According to ML-DFT-r2SCAN, Au2Zn2Sb (I4/mmm) has a spectral reflectance R(λ) at 633 nm of 68.8 %.
At the ML-DFT-r2SCAN level, Y5Ge2Bi2 (Cmce) shows a spectral reflectance R(λ) at 633 nm of 44.7 %.
At the ML-DFT-r2SCAN level, intermetallic CaZn$_6$Ga$_2$ (P4/mmm, No. 123) shows a spectral reflectance R(λ) at 633 nm of 64.1 %.
At the ML-DFT-r2SCAN level, Zr2RhCu (Fm-3m) shows a spectral reflectance R(λ) at 633 nm of 57.5 %.
At the ML-DFT-r2SCAN level, the magnesium iron germanide Mg$_8$Fe$_3$Ge$_2$ (Cmmm, No. 65) shows a spectral reflectance R(λ) at 633 nm of 54.3 %.
At the ML-DFT-r2SCAN level, intermetallic RhAu$_2$MgPt$_2$ (P$\bar{3}$m1, No. 164) shows a spectral reflectance R(λ) at 633 nm of 66.2 %.
At the ML-DFT-r2SCAN level, intermetallic Tm$_4$AlGa$_{12}$Os$_3$ (Pm$\bar{3}$m, No. 221) shows a spectral reflectance R(λ) at 633 nm of 51.2 %.
At the ML-DFT-r2SCAN level, ScZrGeIn (P4mm, No. 99) shows a spectral reflectance R(λ) at 633 nm of 49.3 %.